Estimates for ideal, clean interfaces

At the ML-r2SCAN+rVV10 level, P63/mmc Hf(10-11) on P6/mmm ZrB2(11-20) shows an interfacial work of separation of 5.01 J m-2.